1. In3RhPd4 in Immm: ML-DFT (r2SCAN) avg. Im ε_inter for λ from 800 to 2500 nm 42
2. Au4Y2K in I4/mmm: ML-DFT (r2SCAN) avg. Im ε_inter for λ from 800 to 2500 nm 24